Task: estimate the ML-DFT (r2SCAN) result for the (010) facet of LiSb3O4I2 in Amm2 (from the bulk band edges).
Answer: ionization energy 5.80 eV

Task: estimate the ML-hybrid DFT (HSE06) result for the (010) surface of K4Sr2SiP4 in Cc (from the bulk band edges).
Answer: ionization energy 2.28 eV

Task: estimate the ML-DFT (r2SCAN) result for the (11-1) facet of M-fergusonite NbTmO4 (from the bulk band edges) (remark: 4f levels left out).
Answer: ionization energy 5.96 eV

Task: estimate the ML-hybrid DFT (HSE06) result for the (20-1) surface of AsTe2 in C2 (from the bulk band edges).
Answer: ionization energy 4.96 eV

Q: What does ML-DFT (r2SCAN) give for the (100) facet of MnTlAsO in P4/nmm (from the bulk band edges)?
A: The ionization energy is 4.01 eV.

Q: What does ML-hybrid DFT (HSE06) give for the (01-15) surface of Ba2CoSi2O7 in R3m (from the bulk band edges)?
A: The ionization energy is 5.83 eV.

Q: What does ML-hybrid DFT (HSE06) give for the (110) facet of Zn4P6Se12Te in I-43m (from the bulk band edges)?
A: The ionization energy is 6.37 eV.

Q: What does ML-hybrid DFT (HSE06) give for the (11-20) facet of SnBaF6 in R-3 (from the bulk band edges)?
A: The ionization energy is 11.14 eV.

Q: What does ML-DFT (r2SCAN) give for the (1-10) surface of K2MgSi3O8 in P1 (from the bulk band edges)?
A: The ionization energy is 6.24 eV.

Q: What does ML-DFT (r2SCAN) give for the (110) facet of W2ErAgO8 in C2/c (from the bulk band edges) (remark: 4f levels left out)?
A: The ionization energy is 6.78 eV.

Task: estimate the ML-hybrid DFT (HSE06) result for the (001) facet of TiMg2O4 in Imma (from the bulk band edges).
Answer: ionization energy 7.56 eV

Q: What does ML-DFT (r2SCAN) give for the (001) facet of NbBa2N3 in C2/c (from the bulk band edges)?
A: The ionization energy is 4.05 eV.